Properties predicted by machine learning for known or invented materials

[ML-r2SCAN] MgCdAs4 (C2/c): elastic constant (C11) = 77 GPa
[ML-r2SCAN] trigonal ZnSbAsO₆ (P-31c): elastic constant (C11) = 343 GPa
[ML-r2SCAN] EuNO3 (Pnma): elastic constant (C11) = 115 GPa
[ML-r2SCAN] SrMgZn2Fe2 (P-3m1): elastic constant (C11) = 120 GPa
[ML-r2SCAN+U] cubic Tl₂CaNiF₆ (thallium calcium nickel fluoride) (Fm-3m): elastic constant (C11) = 118 GPa
[ML-r2SCAN+U] AsWO4 (Cmmm): elastic constant (C11) = 412 GPa
[ML-r2SCAN+rVV10] monoclinic Ni₂S (nickel sulfide) (C2/m): elastic constant (C11) = 204 GPa
[ML-r2SCAN] Ca3Zn6Ge3Mo3N16 (Pmn21): elastic constant (C11) = 219 GPa
[ML-r2SCAN+rVV10] Nd3Bi2Se (P-3m1): elastic constant (C11) = 110 GPa
[ML-r2SCAN+U] monoclinic BaCr(AsO₄)₂ (C2/m): elastic constant (C11) = 114 GPa
[ML-r2SCAN] orthorhombic intermetallic KInPd₁₀ (Cmmm): elastic constant (C11) = 165 GPa
[ML-r2SCAN] cubic Mg₃Ni₄Ge₄ (magnesium nickel germanide) (I-43m): elastic constant (C11) = 171 GPa
[ML-r2SCAN] tetragonal intermetallic Ba₂Zn₄In₃Nb (P-4m2): elastic constant (C11) = 80 GPa
[ML-r2SCAN] hexagonal intermetallic Ba₂Ca₃Al₅Sn (P-6m2): elastic constant (C11) = 75 GPa
[ML-r2SCAN] BaTiF6 (P21/c): elastic constant (C11) = 75 GPa
[ML-r2SCAN] orthorhombic HfW₃B₄ (hafnium tungsten boride) (Pmm2): elastic constant (C11) = 580 GPa
[ML-r2SCAN+U] monoclinic CaNiF₄ (calcium nickel fluoride) (Pc): elastic constant (C11) = 141 GPa
[ML-r2SCAN+rVV10 and r2SCAN] Sb4S2OF10 (P-1): elastic constant (C11) = 43 GPa
[ML-r2SCAN] orthorhombic Y₁₂Zr₃Al₃Co₁₀Rh₂ (Amm2): elastic constant (C11) = 128 GPa
[ML-r2SCAN] cubic Ti₃Si (titanium silicide) (Pm-3n): elastic constant (C11) = 241 GPa
[ML-r2SCAN] tetragonal intermetallic Ir₂WAl (P4/mmm): elastic constant (C11) = 577 GPa
[ML-r2SCAN] triclinic In₂CuSeS₃ (P1): elastic constant (C11) = 53 GPa
[ML-r2SCAN] orthorhombic MgCuGe₂ (magnesium copper germanide) (Cmcm): elastic constant (C11) = 113 GPa
[ML-r2SCAN] tetragonal Ag₂FePt₃Ge₄ (silver iron platinum germanide) (P-4m2): elastic constant (C11) = 171 GPa